Q: What does ML-r²SCAN give for ZrIn<sub>2</sub>BaF<sub>8</sub> in P2/m?
A: The hole effective mass m<sub>p</sub>* is 1.50 m_0.